Estimated by a model fitted to DFT

We ran surrogate r²SCAN on diffusion of C-site S via C vacancies in 3C-carborundum (space group F-43m, No. 216) (charge state +1) and found that its migration barrier is 4.68 eV.